At the ML-r2SCAN meta-GGA level, the (001) face of ZrLaCl7 (P2_1, monoclinic) shows a valence band maximum below the vacuum level of 8.49 eV.